compound  symmetry  functional  E_coh (SOC) [eV/atom]
trigonal Mg2MnF6  P-31m, trigonal  ML-DFT (r2SCAN)  4.86
tetragonal RuPd14Cu  P4/mmm, tetragonal  ML-DFT (r2SCAN)  4.23
tetragonal Sb8Bi  I4/mmm, tetragonal  ML-DFT (r2SCAN)  2.32
monoclinic Au3Ge2Sb2  C2/m, monoclinic  ML-r²SCAN+rVV10  3.49